ML estimates for known or invented materials.

compound  symmetry  case  functional  remark  (1+/0) CTL above the VBM [eV]
Cu2HfTe3  C2/m, #12  Cr(Cu) defect  ML-HSE06  further charges may be stable  0.04
Cu2ZnSiS4  Pmn21  Mg on Cu's site  ML-HSE06  further charges may be stable  2.56